Surrogate-model predictions

Compound, Symmetry, Case, Method, Remark, Result
θ-Al2O3, C2/m, Fe on Al's site next to W on Al's site, surrogate HSE06, shallow levels aren't counted, (2−/−) CTL above the VBM 6.12 eV
hafnium oxide (HfO2), "Pca21, no. 29", complex formed by a Li interstitial defect and C on the O site, estimated HSE06, -, pair binding energy (energy cost of separating the pair) for (C_O–Li_i)³⁻ formed from C_O²⁻ + Li_i⁻ 0.23 eV